Estimates for ideal, clean interfaces

Pd4S(001) (P-421c)/Ta2Te3(20-1) (C2/m) by estimated r²SCAN+rVV10 => work of separation (WoS) 1.61 J m⁻²
NbP(103) (I41md)/Ta2B(101) (I4/mcm) by estimated r²SCAN+rVV10 => work of separation (WoS) 3.9 J m⁻²
Nb3B2(100) (P4/mbm)/Ba5Sb4(100) (Cmce) by estimated r²SCAN+rVV10 (remark: this method failed a lab check: work of separation) => work of separation (WoS) 2.04 J m⁻²
Ta3B2(100) (P4/mbm)/Co(0001) (P63/mmc) by estimated r²SCAN+rVV10 => work of separation (WoS) 4.66 J m⁻²
ScGe(001) (Cmcm)/Ti3Ge(101) (I-4) by estimated r²SCAN+rVV10 => work of separation (WoS) 2.72 J m⁻²
Al(111) (Fm-3m)/Nb5Ge3(110) (I4/mcm) by estimated r²SCAN+rVV10 => work of separation (WoS) 3.34 J m⁻²
TaNi2(110) (I4/mmm)/CrN(100) (Fm-3m) by estimated r²SCAN+rVV10 (remark: this method failed a lab check: work of separation) => work of separation (WoS) 2.43 J m⁻²
PdGe(111) (Pnma)/TiTe2(0001) (P-3m1) by estimated r²SCAN+rVV10 => work of separation (WoS) 1.01 J m⁻²
LaAlO3(0001) (R-3c)/ScTaO4(010) (P2/c) by estimated r²SCAN+rVV10 => work of separation (WoS) 1.62 J m⁻²
Pt(111) bonded to N-terminated Ti3AlN(111) by estimated r²SCAN+rVV10 (remark: this method has passed no lab check, and failed one on pairs that react) => interfacial cleavage energy 4.1 J m⁻²
Sr3SnO(100) (Pm-3m)/Ba2ZrS4(001) (I4/mmm) by estimated r²SCAN+rVV10 (remark: this method failed a lab check: work of separation) => work of separation (WoS) 1.54 J m⁻²
NbIr(101) (P4/mmm)/TlAgTe(001) (Pnma) by estimated r²SCAN+rVV10 (remark: this method failed a lab check: work of separation) => work of separation (WoS) 1.87 J m⁻²
Os(0001) (P63/mmc)/ZnO(11-20) (P63mc) by estimated r²SCAN+rVV10 (remark: this method failed a lab check: work of separation) => work of separation (WoS) 2.02 J m⁻²
LaMg(100) (Pm-3m)/MgB9N(0001) (R-3m) by estimated r²SCAN+rVV10 (remark: this method failed a lab check: work of separation) => work of separation (WoS) 2.02 J m⁻²
V3B2(110) (P4/mbm)/SrTl(100) (Pm-3m) by estimated r²SCAN+rVV10 => work of separation (WoS) 2.62 J m⁻²
ThTe(100) (Pm-3m)/PbS(100) (Fm-3m) by estimated r²SCAN+rVV10 (remark: this method failed a lab check: work of separation) => work of separation (WoS) 2.84 J m⁻²
I4/mmm TiAl3(112) on I4/mmm KAgO(101) by estimated r²SCAN+rVV10 (remark: this method failed a lab check: work of separation) => work of separation (WoS) 1.58 J m⁻²
Ti2GaC(0001) (P63/mmc)/ScGe(111) (Cmcm) by estimated r²SCAN+rVV10 => work of separation (WoS) 3.35 J m⁻²
YCu5(10-10) (P6/mmm)/IrSi(101) (Pnma) by estimated r²SCAN+rVV10 => work of separation (WoS) 3.2 J m⁻²
NbB(010) (Cmcm)/ScGe(111) (Cmcm) by estimated r²SCAN+rVV10 => work of separation (WoS) 3.32 J m⁻²
TiAl(110) (P4/mmm)/Ta3B2(100) (P4/mbm) by estimated r²SCAN+rVV10 => work of separation (WoS) 4.03 J m⁻²
Ni3Si(110) (Pm-3m)/IrSi(010) (Pnma) by estimated r²SCAN+rVV10 => work of separation (WoS) 4.21 J m⁻²
TbZn(110) (Pm-3m)/Fe2B(001) (I4/mcm) by estimated r²SCAN+rVV10 => work of separation (WoS) 3.59 J m⁻²
Ir3Ge7(110) (Im-3m)/B6P(10-11) (R-3m) by estimated r²SCAN+rVV10 (remark: this method failed a lab check: work of separation) => work of separation (WoS) 2.45 J m⁻²